Output of a DFT surrogate.

Au5Bi2Ag5La24 (P21/m) by ML-DFT-r2SCAN → estimated band gap 0.00 eV
Al15MnAs15Se(0001) surface (R3m) by ML-DFT-r2SCAN → γ_surf 0.93 J/m^2